Machine-learning estimates, not calculations

hexagonal MgB2 (10-11)/cubic SrS (100) junction / surrogate r²SCAN+rVV10 (remark: this method failed a lab check: work of separation) / work of separation: 0.7 J/m²
cubic TiRu (110)/orthorhombic Ca2Ge (100) junction / surrogate r²SCAN+rVV10 (remark: this method failed a lab check: work of separation) / work of separation: 1.8 J/m²
Fd-3m LiZn(100) on I4/mcm Hf2Si(001) / surrogate r²SCAN+rVV10 / work of separation: 2.7 J/m²
tetragonal Ir3Si (101)/hexagonal Ti2AlC (0001) junction / surrogate r²SCAN+rVV10 / work of separation: 6.3 J/m²
Ce (001) in contact with WSi2 (001) / surrogate r²SCAN+rVV10 (remark: this method has passed no lab check, and failed one on pairs that react) / work of separation: 3.5 J/m²
orthorhombic V2C (110)/tetragonal TaP (103) junction / surrogate r²SCAN+rVV10 / work of separation: 4.1 J/m²
orthorhombic Bi2SiO5 (100)/hexagonal WS2 (0001) junction / surrogate r²SCAN+rVV10 / work of separation: 0.3 J/m²
Cu (001) in contact with zinc blende-type SiC (110) / surrogate r²SCAN+rVV10 (remark: this method failed its lab check) / work of separation: 2.9 J/m²